## a-Mg0.57B0.32Si0.11O1.27
ML-r²SCAN results
remark: a learned potential made the glass
ε_s: 7.46

## a-Bi0.65Pb0.35O1.33
ML-r²SCAN results
remark: a learned potential made the glass
ε_s: 22.0